Surrogate-model predictions

ML-HSE06 predicts that Ca on Zr's site next to F on O's site in HfZrO4 (Pc) (an ordered alloy) (remark: shallow levels aren't counted) has a transition level above valence band (-1/-3) of 5.52 eV.